Crystal	Symmetry	Functional	K_0 [GPa]
Zr2Co3Pt3	Pmmm	ML-r2SCAN meta-GGA	196